Machine-learning estimates, not calculations

At the estimated HSE06 level, La on the Hf site paired with a Be atom at an interstitial site in m-HfO2 (remark: shallow levels aren't counted) shows a thermodynamic charge transition level (-1/-3) from the valence band of 5.66 eV.